Estimated by a model fitted to DFT

1. P63/mmc Ru(10-10) on P63/mmc Sr(0001): ML-r2SCAN+rVV10 work of separation 2.73 J/m²
2. Fm-3m ScAs(100) on Fm-3m LiF(100): ML-r2SCAN+rVV10 (remark: this method failed a lab check: work of separation) work of separation 0.47 J/m²